Machine-learning estimates, not calculations

At the surrogate r2SCAN+rVV10 level, a film of AlB2-type YbSi$_{2}$(10$\bar{1}$1) on cubic AlAs(110) (remark: this method failed a lab check: work of separation) shows a work of interfacial separation of 1.3 J m⁻².
According to surrogate r2SCAN+rVV10, a film of monoclinic Pt$_{3}$Si(11$\bar{1}$) on hexagonal NbSi$_{2}$(0001) has a work of interfacial separation of 3.9 J m⁻².
According to surrogate r2SCAN+rVV10, a film of tetragonal Hf$_{2}$Si(001) on tetragonal Ba$_{2}$SnO$_{4}$(001) (remark: this method failed a lab check: work of separation) has a work of interfacial separation of 1.4 J m⁻².
According to surrogate r2SCAN+rVV10, a film of rhombohedral NaInSe$_{2}$(10$\bar{1}$4) on cubic PtP$_{2}$(100) has a work of interfacial separation of 1 J m⁻².
According to surrogate r2SCAN+rVV10, a film of tetragonal Ti$_{5}$Si$_{4}$(001) on cubic BP(110) (remark: this method failed a lab check: work of separation) has a work of interfacial separation of 2.4 J m⁻².
According to surrogate r2SCAN+rVV10, Pm-3m LaPd3(100) on Fm-3m NiO(100) (remark: this method failed a lab check: work of separation) has a work of interfacial separation of 1.7 J m⁻².
At the surrogate r2SCAN+rVV10 level, Pm-3m YPt3(100) on Pm-3m YMg(100) shows a work of interfacial separation of 4.5 J m⁻².
According to surrogate r2SCAN+rVV10, Co(0001) in contact with C-ended Ti$_{3}$AlC(001) (antiperovskite structure) (remark: this method has passed no lab check, and failed one on pairs that react) has a work of separation (WoS) of 3.8 J m⁻².
According to surrogate r2SCAN+rVV10, a film of hexagonal TaSi$_{2}$(10$\bar{1}$0) on orthorhombic Nb$_{2}$B$_{3}$(010) has a work of interfacial separation of 4 J m⁻².
According to surrogate r2SCAN+rVV10, a film of tetragonal TaAs(103) on tetragonal CuInSe$_{2}$(110) (remark: this method failed a lab check: work of separation) has a work of interfacial separation of 0.8 J m⁻².
According to surrogate r2SCAN+rVV10, a film of orthorhombic FeAl$_{6}$(100) on bcc Cs(110) has a work of interfacial separation of 0.8 J m⁻².
At the surrogate r2SCAN+rVV10 level, a film of monoclinic AlGa$_{3}$N$_{4}$(010) [wurtzite (11-20)] on tetragonal SnO(001) shows a work of interfacial separation of 0.8 J m⁻².
According to surrogate r2SCAN+rVV10, a film of B1 MgO(100) on pyroxene-type BiGaO$_{3}$(001) has a work of interfacial separation of 0.6 J m⁻².
According to surrogate r2SCAN+rVV10, a film of Mn5Si3-type Ti$_{5}$Si$_{3}$(10$\bar{1}$0) on NaCl-type HgPo(110) has a work of interfacial separation of 2.5 J m⁻².
According to surrogate r2SCAN+rVV10, a film of TaN(10$\bar{1}$1) [P$\bar{6}$2m] on orthorhombic Bi$_{2}$TeO$_{6}$(010) (remark: this method failed a lab check: work of separation) has a work of interfacial separation of 3.7 J m⁻².
At the surrogate r2SCAN+rVV10 level, a film of D019 Ti$_{3}$Al(0001) on hexagonal Al$_{5}$C$_{3}$N(0001) (remark: this method failed a lab check: work of separation) shows a work of interfacial separation of 2.1 J m⁻².